## In₃GaO₆ [Ia-3]
ML-r2SCAN results
integrated IR intensity (strongest peak): 2671 km/mol

## K₂Mg₃Ni₂O₆ [C2]
ML-r2SCAN+U and HSE06 results
integrated IR intensity (strongest peak): 1169 km/mol

## GeS₂ [Ibam]
ML-r2SCAN+rVV10 and r2SCAN results
integrated IR intensity (strongest peak): 556 km/mol

## BaOF [C2/m]
ML-r2SCAN results
integrated IR intensity (strongest peak): 307 km/mol

## BaSeO₄ [P2₁/c]
ML-r2SCAN results
integrated IR intensity (strongest peak): 470 km/mol

## Ca7Mn4O15 [P21/c]
ML-r2SCAN+U and HSE06 results
integrated IR intensity (strongest peak): 3220 km/mol

## Na₆Ag₆As₃P [P1]
ML-r2SCAN+rVV10 and r2SCAN results
integrated IR intensity (strongest peak): 400 km/mol

## Sr₃Li₂Fe₂O₅S₂ [I4/mmm]
ML-r2SCAN and PBEsol+U results
integrated IR intensity (strongest peak): 3440 km/mol

## KFe₃O₂ [P-3m1]
ML-r2SCAN results
integrated IR intensity (strongest peak): 1294 km/mol

## Ba₂CrNbO₆ [Fm-3m]
ML-r2SCAN+U and HSE06 results
integrated IR intensity (strongest peak): 7190 km/mol

## SrTb2Tm2ZrO9 [R-3]
ML-r2SCAN results
integrated IR intensity (strongest peak): 3573 km/mol

## KNb(TaO4)2 [C2/m]
ML-r2SCAN results
integrated IR intensity (strongest peak): 4179 km/mol